These calculated values have been blurred a little, so none is exact

* 3C-SiC (space group F-43m), B on C's site next to B on C's site: approximate hybrid DFT (HSE06) (remark: at or just beyond a band edge in HSE06) (4+/+) level's depth below the conduction band minimum 1.91 eV
* low quartz (SiO₂), C_Si-Zr_Si: approximate hybrid DFT (HSE06) (+/0) level's depth below the conduction band minimum 7.13 eV